# ML estimates for materials that may not exist

Task: estimate the ML-r2SCAN with HSE06 band edges result for antisite thulium on the sulfur sublattice (TmS) in thulium(III) sulfide [Immm] (remark: further charges may be stable; 4f levels left out).
Answer: transition level above valence band (+1/0) 2.43 eV